Surrogate-model predictions for materials that may not exist.

When N on O's site in Ba2SrWO6 in R-3 (in the growth that favours it most) is calculated with ML-r2SCAN with HSE06 band edges (remark: further charges may be stable), the formation energy (charge 0, Fermi level at VBM) is 2.17 eV. When N on O's site in Y4GeO8 in Pnma (in the growth that favours it most) is calculated with ML-r2SCAN with HSE06 band edges (remark: further charges may be stable), the formation energy (charge 0, Fermi level at VBM) is 3.21 eV. When a magnesium dopant on an indium site in AIS in I$\bar{4}$2d (in the growth environment that most promotes this defect) is calculated with ML-r2SCAN with HSE06 band edges (remark: further charges may be stable), the formation energy (charge 0, Fermi level at VBM) is 1.15 eV. When a zirconium dopant on a praseodymium site in PrNaTe$_{2}$ in Fd$\bar{3}$m (in the growth environment that most promotes this defect) is calculated with ML-r2SCAN+rVV10 with HSE06 band edges (remark: further charges may be stable), the formation energy (charge 0, Fermi level at VBM) is 0.44 eV. We ran ML-r2SCAN with HSE06 band edges on a silicon dopant on a boron site in calcium metaborate(I) (in the growth environment that most promotes this defect) (remark: further charges may be stable) and found that its formation energy (charge 0, Fermi level at VBM) is 2.66 eV. We ran ML-r2SCAN+rVV10 with HSE06 band edges on a vacant sulfur site in ZnMg$_{2}$Te$_{2}$S in Cmc2$_{1}$ (in the growth environment that most promotes this defect) (remark: further charges may be stable) and found that its formation energy (charge 0, Fermi level at VBM) is 1.82 eV. We ran ML-r2SCAN+rVV10 with HSE06 band edges on a vacant selenium site in MgCu$_{2}$SiTe$_{3}$Se in Cm (in the growth environment that most promotes this defect) (remark: further charges may be stable) and found that its formation energy (charge 0, Fermi level at VBM) is 2.17 eV. We ran ML-r2SCAN with HSE06 band edges on a tantalum dopant on a zirconium site in zirconium dioxide in P2$_{1}$/c (in the growth environment that most promotes this defect) (remark: further charges may be stable) and found that its formation energy (charge 0, Fermi level at VBM) is 0.73 eV. When Ni on W's site in CsAlW2O8 in P2/c (in the growth that favours it most) is calculated with ML-r2SCAN with HSE06 band edges (remark: further charges may be stable), the formation energy (charge 0, Fermi level at VBM) is 4.82 eV. We ran ML-r2SCAN with HSE06 band edges on V on Hf's site in Ba4Hf3O10 in I4/mmm (in the growth that favours it most) (remark: further charges may be stable) and found that its formation energy (charge 0, Fermi level at VBM) is 0.96 eV. We ran ML-r2SCAN with HSE06 band edges on an interstitial hydrogen atom in Al$_{3}$ScC$_{3}$ in P6$_{3}$/mmc (in the growth environment that most promotes this defect) (remark: further charges may be stable) and found that its formation energy (charge 0, Fermi level at VBM) is 1.28 eV. When an interstitial magnesium atom in AlTcGe in C2/c (in the growth environment that most promotes this defect) is calculated with ML-r2SCAN with HSE06 band edges (remark: further charges may be stable), the formation energy (charge 0, Fermi level at VBM) is 3.58 eV.